Estimates from a network trained on simulations for known or invented materials:

Calculations on an arsenic-on-selenium substitution (AsSe) in RhSbSe (No. 198) with ML-HSE06 (remark: further charges may be stable) yield an ε(0/−) − E_v of 0.00 eV. With ML-DD-RSH-CAM, we obtain for O vacancy in Ho3TaO7 (C2221) (remark: further charges may be stable; 4f levels left out) an ε(0/−) − E_v of 5.10 eV.